These calculated values have been blurred a little, so none is exact

approximate r2SCAN gives La_int in charge state +3 in TiO2 [P42/mnm] (rutile) (remark: The r2SCAN search in the smaller supercell gave a path whose top lies 0.3 eV above this path's highest saddle in that same cell; r2SCAN's barrier changed by -0.38 eV from the smaller supercell to the larger, so it may not be converged in the cell's size; In r2SCAN a form with the displaced host atom further from the guest, or the host further rearranged, lies up to 0.7 eV below the lowest compact form) a migration barrier (in all three dimensions) of 1.82 eV.

approximate r2SCAN gives the Ru interstitial carrying total charge +2 in SnO2 (rutile) (remark: At the highest saddle the closed shell isn't the lowest electronic state; If the spin changes on the way, to 2 unpaired electrons, the barrier in r2SCAN could be as low as 1.88 eV) a migration barrier (in all three dimensions) of 3.08 eV.

approximate r2SCAN predicts that the -4 state of Be_B with a neighbouring V_B in BN [F-43m] (zinc-blende) (remark: The guest and the vacancy have formal charges of one sign, so they may repel, and be kept together only by the definition) has a migration barrier (in all three dimensions) of 3.78 eV.